# Machine-learning estimates for possibly hypothetical materials (not simulated directly)

ML-HSE06 predicts that Pb2BiKCl6 (space group #24) has an estimated band gap of 3.13 eV.